# Approximate values from a learned model for materials that may not exist (not calculations)

When amorphous Al63B17Zr12Si8 oxynitride with 43% N is calculated with ML-r²SCAN+rVV10 (remark: a learned potential made the glass), the density is 3.3 g/cm³.

When amorphous In43Si40Ga13Al4 oxide is calculated with ML-r²SCAN+rVV10 (remark: a learned potential made the glass), the density is 4.6 g/cm³.

We ran ML-r²SCAN+rVV10 on melt-quenched amorphous Si0.61Al0.29Zn0.1O1.755 (remark: a learned potential made the glass) and found that its density is 2.6 g/cm³.

When melt-quenched amorphous Ge12S6Te82 is calculated with ML-r²SCAN+rVV10 (remark: a learned potential made the glass), the density is 5.4 g/cm³.